As3MgNi6P (P-6m2, hexagonal) was studied in ML-r2SCAN, where its normalized volume derivative of the magnetic moment, (V/M)(dM/dV) equals 4.76.